Estimates for ideal, clean interfaces

Pd(111) on an YVO4(110) substrate by estimated r²SCAN+rVV10 (remark: this method failed a lab check: a work of adhesion's change between two substrates) => work of separation 0.89 J/m^2
orthorhombic ZrSi2(001)/monoclinic HgCdO2(11-1) interface by estimated r²SCAN+rVV10 (remark: this method failed a lab check: work of separation) => work of separation 2.18 J/m^2
cubic LaNi2(110)/hexagonal Cr2AlC(10-10) interface by estimated r²SCAN+rVV10 => work of separation 2.79 J/m^2
cubic Na3OCl(100)/tetragonal CuPN2(101) interface by estimated r²SCAN+rVV10 => work of separation 1.85 J/m^2
R3m NiS(11-20) on Fddd TiSi2(111) by estimated r²SCAN+rVV10 => work of separation 1.96 J/m^2
orthorhombic ScAlN2(110) [wurtzite (10-10)]/tetragonal InGaAs2(112) [zincblende (110)] interface by estimated r²SCAN+rVV10 => work of separation 1.09 J/m^2
cubic PdCu3(110)/tetragonal InGaSb2(112) [zincblende (110)] interface by estimated r²SCAN+rVV10 (remark: this method failed a lab check: work of separation) => work of separation 2.33 J/m^2
I4/mmm Cs2HgO2(001) on Fm-3m NiO(100) by estimated r²SCAN+rVV10 => work of separation 0.4 J/m^2
Fm-3m Ir(110) on Cmcm HfSi2(021) by estimated r²SCAN+rVV10 => work of separation 5.15 J/m^2
monoclinic ZrTe3(001)/orthorhombic PbZrO3(001) interface by estimated r²SCAN+rVV10 (remark: this method failed a lab check: work of separation) => work of separation 0.51 J/m^2
cubic YNiBi(110)/cubic GaSb(110) interface by estimated r²SCAN+rVV10 => work of separation 1.84 J/m^2
tetragonal Nb5Te4(100)/orthorhombic Ir2Si(010) interface by estimated r²SCAN+rVV10 => work of separation 1.3 J/m^2
Fm-3m LaTe(100) on P-6m2 WN(10-10) by estimated r²SCAN+rVV10 => work of separation 2.05 J/m^2
hexagonal Tl(10-10)/cubic Au(111) interface by estimated r²SCAN+rVV10 => work of separation 1.51 J/m^2
W(110) (Im-3m)/orthorhombic LaAsTe(001) interface by estimated r²SCAN+rVV10 (remark: this method failed a lab check: work of separation) => work of separation 1.88 J/m^2
tetragonal ZrO2(101)/rhombohedral CsICl2(01-12) interface by estimated r²SCAN+rVV10 => work of separation 0.4 J/m^2
tetragonal Ta5Ge3(110)/cubic YNi2(110) interface by estimated r²SCAN+rVV10 => work of separation 4.32 J/m^2
tetragonal TiAl(001)/tetragonal CaGeN2(001) interface by estimated r²SCAN+rVV10 (remark: this method failed a lab check: work of separation) => work of separation 4.44 J/m^2
tetragonal BaSrTi2O6(100) [perovskite (110)]/hexagonal GaN(11-20) interface by estimated r²SCAN+rVV10 => work of separation 1.19 J/m^2
orthorhombic Ru5Si3(010)/cubic LuS(100) interface by estimated r²SCAN+rVV10 => work of separation 2.42 J/m^2
cubic Co2FeAl(100)/orthorhombic FeB(001) interface by estimated r²SCAN+rVV10 => work of separation 4.36 J/m^2
hexagonal Pm(0001)/cubic K2Se(111) interface by estimated r²SCAN+rVV10 (remark: this method failed a lab check: work of separation) => work of separation 0.45 J/m^2
tetragonal ZnGeP2(100)/monoclinic HfSe3(001) interface by estimated r²SCAN+rVV10 => work of separation 0.2 J/m^2
Im-3m Fe(110) on P212121 BaGeO3(001) by estimated r²SCAN+rVV10 (remark: this method failed a lab check: work of separation) => work of separation 0.73 J/m^2
tetragonal SrGa4(103)/cubic ThGe(100) interface by estimated r²SCAN+rVV10 => work of separation 1.5 J/m^2
hexagonal NbGe2(10-10)/monoclinic Pt3Si(10-1) interface by estimated r²SCAN+rVV10 => work of separation 3.28 J/m^2
R-3c LaCuO3(01-12) on P4/mmm CoPt(100) by estimated r²SCAN+rVV10 => work of separation 3.95 J/m^2
cubic Cu3Au(111)/monoclinic ZnV2O6(10-1) interface by estimated r²SCAN+rVV10 (remark: this method failed a lab check: work of separation) => work of separation 0.87 J/m^2
hexagonal Ti(0001)/hexagonal LaCu2(10-11) interface by estimated r²SCAN+rVV10 => work of separation 2.91 J/m^2
F-43m CdSe(110) on Cmcm NaAlF4(010) by estimated r²SCAN+rVV10 => work of separation 0.21 J/m^2
W(111) (Im-3m)/orthorhombic RuB2(100) interface by estimated r²SCAN+rVV10 => work of separation 4.87 J/m^2
Pt(001) on an AlF3(10−10) substrate by estimated r²SCAN+rVV10 (remark: this method failed a lab check: a work of adhesion's change between two substrates) => work of separation 0.23 J/m^2